| compound | space group | theory | remark | result |
|---|---|---|---|---|
| Ce (001) on top of ScPO4 (100) | - | ML-r²SCAN+rVV10 | this method failed a lab check | ideal work of separation (W_sep) 1.10 J/m^2 |
| Cs2HfF6 | P-3m1 | ML-r²SCAN0 | without LO-TO splitting | highest Γ-point phonon frequency 593 cm^-1 |